Surrogate-model predictions

the hexagonal TaS2 (0001)/orthorhombic Cu2SnTe3 (010) interface was studied in surrogate r²SCAN+rVV10, where its W_sep equals 0.33 J m-2.
the CsCl-type VTc (100)/tetragonal PbTiO3 (100) interface was studied in surrogate r²SCAN+rVV10 (remark: this method failed a lab check: work of separation), where its W_sep equals 3.21 J m-2.